crystal; symmetry; method; bulk resistivity at room temperature [micro-ohm cm]
Zr4RbN4; I4/m; ML-r2SCAN; 37.3